Within ML-r2SCAN, K5SbMoSe3O16 in Imma is found to have a non-SOC r2SCAN band gap of 2.45 eV.

BaLaTcN4 in P2_1/m was studied in ML-r2SCAN, where its non-SOC r2SCAN band gap equals 2.26 eV.

La4Ge3S12 in R3c was studied in ML-r2SCAN, where its non-SOC r2SCAN band gap equals 2.38 eV.

Li5NHBr in Imm2 was studied in ML-r2SCAN, where its non-SOC r2SCAN band gap equals 2.89 eV.

Within ML-r2SCAN, CaPoGe3S5 in P2 is found to have a non-SOC r2SCAN band gap of 1.11 eV.

Within ML-r2SCAN, ordered Na0.5K1.5CeSe3 in C2/m is found to have a non-SOC r2SCAN band gap of 1.23 eV.

Sr3Ca3AcLaAs6 in P2_13 was studied in ML-r2SCAN, where its non-SOC r2SCAN band gap equals 1.34 eV.

Within ML-r2SCAN, lithium titanyl arsenate in P2_1/c is found to have a non-SOC r2SCAN band gap of 3.71 eV.

ordered Mg0.75Cd0.25Te in P-4m2 was studied in ML-r2SCAN, where its non-SOC r2SCAN band gap equals 2.50 eV.

Within ML-r2SCAN, Ca6Se3S2 in Pmc2_1 is found to have a non-SOC r2SCAN band gap of 0.52 eV.

lithium cadmium vanadate in Pnma was studied in ML-r2SCAN, where its non-SOC r2SCAN band gap equals 3.56 eV.

CsAgSnCl4 in I4mm was studied in ML-r2SCAN, where its non-SOC r2SCAN band gap equals 1.74 eV.

Within ML-r2SCAN, KTi2TlGe2F15 in P2_1/c is found to have a non-SOC r2SCAN band gap of 1.66 eV.

Ba3SeS2 in P-3m1 was studied in ML-r2SCAN, where its non-SOC r2SCAN band gap equals 2.39 eV.

Within ML-r2SCAN, RbHgRhBr6 in P312 is found to have a non-SOC r2SCAN band gap of 1.88 eV.

Rb3NbO4 in I4/mmm was studied in ML-r2SCAN, where its non-SOC r2SCAN band gap equals 4.00 eV.

Within ML-r2SCAN, In2Ge2S3 in Aem2 is found to have a non-SOC r2SCAN band gap of 0.46 eV.

Within ML-r2SCAN, MgBr2 in P42/mnm is found to have a non-SOC r2SCAN band gap of 4.82 eV.

K3Ca3ScNb2O14 in P-3m1 was studied in ML-r2SCAN, where its non-SOC r2SCAN band gap equals 2.51 eV.

Within ML-r2SCAN, Si20H12F6O4 in P-1 is found to have a non-SOC r2SCAN band gap of 1.60 eV.

CsNbBr3F3 in R3m was studied in ML-r2SCAN, where its non-SOC r2SCAN band gap equals 2.56 eV.

Within ML-r2SCAN, LiGa2P2 in P6_3/mmc is found to have a non-SOC r2SCAN band gap of 0.39 eV.

LaMgZnNbN4 in I-4 was studied in ML-r2SCAN, where its non-SOC r2SCAN band gap equals 2.26 eV.

Within ML-r2SCAN, PbGeS2 in P2_1/m is found to have a non-SOC r2SCAN band gap of 0.99 eV.

Within ML-r2SCAN, Tm2GeI2 in R-3m (remark: 4f levels left out) is found to have a non-SOC r2SCAN band gap of 0.34 eV.

CaGa2SnAs4 in I-42m was studied in ML-r2SCAN, where its non-SOC r2SCAN band gap equals 0.45 eV.

CsCd(NO3)Cl2 in P6_3/mmc was studied in ML-r2SCAN, where its non-SOC r2SCAN band gap equals 4.14 eV.

Sr4P2IF in R-3m was studied in ML-r2SCAN, where its non-SOC r2SCAN band gap equals 1.82 eV.

Ba(OH)F in Pmn2_1 was studied in ML-r2SCAN, where its non-SOC r2SCAN band gap equals 5.35 eV.

Within ML-r2SCAN, C12H10Cl4O3 in P4/m is found to have a non-SOC r2SCAN band gap of 3.86 eV.

FrRaH3 in Pm-3m was studied in ML-r2SCAN, where its non-SOC r2SCAN band gap equals 2.31 eV.

Within ML-r2SCAN, C8H26Cl6O4S4Te in P-1 is found to have a non-SOC r2SCAN band gap of 3.33 eV.